Approximate values from a learned model for known or invented materials.

[ML-r²SCAN+rVV10 with HSE06 band edges] I-4 Cu2ZnSnS4 (001) covered by F-43m BeS (110): VBM of BeS relative to Cu2ZnSnS4 = -1.89 eV
[ML-hybrid DFT (HSE06)] non-crystalline Al0.56La0.22Si0.11Ta0.11O1.665 (remark: a learned potential made the glass): predicted E_g including tail states = 5.39 eV
[ML-DFT (r2SCAN)] film of WN on GaN (000-1): areal energy density of the interface = -0.45 J m-2
[ML-r²SCAN+D3] amorphous Ge14As7Te69Se10 (remark: a learned potential made the glass): predicted bandgap without tail states = 1.01 eV
[ML-r²SCAN+U] Ca2Sc2O5 (Ima2): m_h* = 1.28 m_0
[ML-r²SCAN+U] Na3LiCo2Ni2O8 (#1): modulus of rigidity (G) = 77 GPa
[ML-DFT (r2SCAN)] crystalline MoWN2–amorphous Al2O3 interface, with 2 interfacial O atoms per nm² (remark: a learned potential made the glass; this method failed a lab check): effective work function (EWF) = 4.38 eV
[ML-DFT (r2SCAN)] niobium aluminum nitride Nb2AlN (#194) (remark: without LO-TO splitting): highest Γ-point phonon frequency = 581 cm^-1
[ML-DFT (PBEsol)] chromium carbide CrC (#225): bulk elastic modulus = 312 GPa
[ML-r²SCAN+rVV10 with HSE06 band edges] I4/mcm W5Si3 (100)/Pmn2_1 Ag3PS4 (100) interface (remark: this method failed a lab check): n-type barrier height = 1.13 eV
[ML-r²SCAN+rVV10] GdNbSiN4 (#14): modulus of rigidity (G) = 80 GPa
[ML-r²SCAN+U] GaCrAsO6 (110) (#102), from the bulk band edges: ionization potential (IP) = 7.14 eV
[ML-RPBE] Zr3Cu2 (P4/mbm), (310) surface: ΔE_H (RPBE) = -0.98 eV
[ML-r²SCAN+rVV10] intermetallic Zr3NiZn2 (20-21) (#164): surface energy = 2.02 J m-2
[ML-hybrid DFT (HSE06)] Ba2PrTaO6 (C2/m), (111) surface, from the bulk band edges (remark: 4f levels left out): ionization potential (IP) = 6.38 eV
[ML-DFT (r2SCAN)] intermetallic Au8In2Al (#71): heat of formation = -0.17 eV per atom